ML estimates (not calculations).

| compound | symmetry | case | functional | remark | result |
|---|---|---|---|---|---|
| In0.375Ga0.625As/Hg0.375Zn0.1875Cd0.3125Mg0.125Se on InP(001) | - | - | ML-HSE06 with spin–orbit coupling | this method failed a lab check | hole barrier from the first layer into the second 0.6 eV |
| FeP2O6 | C2/m, no. 12 | - | ML-r²SCAN+U and HSE06 | - | static dielectric constant 6.3 |
| La2O3(0001) (P-3m1)/CaGa4O7(20-1) (C2/c) | - | - | ML-r²SCAN+rVV10 with HSE06 band edges | - | valence offset (film less substrate) 0.5 eV |
| Be(0001) bonded to corundum-structured In2O3(01−12) | - | - | ML-r²SCAN+rVV10 | this method failed a lab check | work of separation 2.2 J/m² |
| Ho6WN6F6 | R-3, no. 148 | neutral vacant holmium site, Ho-rich | ML-r2SCAN | - | formation energy 10.0 eV |
| NaAgSiF6 | Immm, no. 71 | - | ML-r2SCAN | - | estimated band gap 3.5 eV |
| interface of Sr0.5Pb0.5Hf0.25Ge0.75O3 with YIn0.25Al0.75O3, strained to Sr0.5Pb0.5Hf0.25Ge0.75O3 (001) | - | - | an ML model of a dielectric-dependent hybrid with spin–orbit coupling | this method failed a lab check | hole barrier from the first layer into the second 0.9 eV |
| CoRhPt6 | P4/mmm, no. 123 | - | ML-r2SCAN | - | formation energy -0.1 eV/atom |